Throughout this document, values are a machine-learned model's estimates of what the named functional would produce, not calculations or measurements. Some random noise has been added.

Estimated binding energy of the complex (positive means attraction) for neutral defects for the chromium-molybdenum pair (Cr_i–Mo_i) in anatase (titanium dioxide) (ML-estimated HSE06): 0.41 eV.
With ML-estimated HSE06, the cluster binding energy (isolated neutral vacancy and dopants minus the neutral cluster) for a monovacancy with two N and two In substituted in its first shell in diamond cubic Si (Fd-3m) is 7.3 eV.
Going by ML-estimated r²SCAN, the interface segregation energy (referenced to the dopant inside the semiconductor, negative if the best interface site attracts it) for O at an interstitial site at the interface of silicon(110) with an overlayer of Mo<sub>3</sub>Ge (remark: an idealized interface) should be 0.1 eV.
We report the ML-estimated r2SCAN+rVV10 relaxed film-substrate work of separation for a layer of antimony(0001) on a substrate of potassium magnesium fluoride (110) (cubic perovskite type) with C at 3.0 atoms per nm² sandwiched between them (remark: this method failed a lab check: a work of adhesion's change between two substrates) as 0.32 J m-2.
With exchange and correlation described by ML-estimated HSE06, the overall binding energy for the PZn2V cluster in silicon-I (remark: all defects neutral) is 5.4 eV.
The trapping energy (energy released when the neutral cluster binds one more neutral interstitial) that ML-estimated HSE06 assigns to the defect in Si made by adding an interstitial Ta atom to a vacancy whose nearest neighbours include one Zn is 2.91 eV.
According to ML-estimated r²SCAN, the relaxed work of separation for the silver(001)/niobium disilicide (11-21) (C40 type) interface after the addition of 1.2e15 atoms/cm² of O (remark: not checked against measurements) equals about 0.7 J m-2.
In ML-estimated r2SCAN+rVV10, the work of separation (relaxed, with the impurity staying on whichever surface gives the lower energy) associated with the CuAu(101)/titanium disilicide (111) (C54 structure) junction incorporating O at a dose of 8.9e14 cm^-2 (remark: this method has passed no lab check, and failed one on pairs that react) is 1.0 J m-2.
Here the segregation energy (negative when the best interface site is more stable than a site inside the semiconductor) for the F_i defect at the junction of magnesium and silicon(111) (remark: an idealized interface) is given by ML-estimated r²SCAN as -3.9 eV.
Entry for Pt on Ge's site next to Se on Ge's site in diamond-cubic Ge (Fd-3m): ML-estimated HSE06 E$_{bind}$ (positive means attraction) for neutral pair from neutral constituents = 1.53 eV.
The short answer is that the ML-estimated r²SCAN segregation energy (minimum dopant energy over interface sites minus its energy within the semiconductor) for one Ta atom in an interstitial position at the trivanadium silicide (A15)/silicon(110) interface (remark: an idealized interface) is -2.5 eV.
Modelling an overlayer of nickel monoaluminide (110) on nickel disilicide (110) (fluorite type) with F at 3/4 monolayer coverage at the buried interface (remark: this method has passed no lab check, and failed one on pairs that react) with ML-estimated r2SCAN+rVV10, one finds that the work of separation (relaxed separated slabs minus the joined interface, per unit area, with the impurity on its preferred side) is 0.5 J m-2.
The table lists the ML-estimated HSE06 Eb (energy cost of separating the pair) for neutral pair from neutral constituents for the (In_Zn–Nb_Zn) defect complex in cubic ZnTe (F-43m) as 1.1 eV.
ML-estimated r²SCAN puts the relaxed separation energy per unit area for the rhodium(111)/dinickel boride (101) (CuAl2 type) stack with an amount of N equivalent to 0.60 ML between the layers (remark: not checked against measurements) at 2.48 J m-2.
Checked the ML-estimated r2SCAN+rVV10 impurity-modified work of separation for the nickel(001)/Pd-terminated PdCoO<sub>2</sub>(0001) (delafossite type) junction incorporating C at 0.56 monolayer coverage (remark: this method has passed no lab check, and failed one on pairs that react) and got about 4.7 J m-2.
ML-estimated HSE06 | one Ni atom in an interstitial position trapped by a vacancy whose nearest neighbours include three Sb in diamond-cubic Ge (#227) (remark: all defects neutral) | interstitial-to-cluster binding energy | 2.28 eV
For interstitial Hf next to interstitial Nb in α-quartz SiO2 (P3221), the pair binding energy (neutral defects, energy released on pairing) expected from ML-estimated HSE06 is about 1.5 eV.
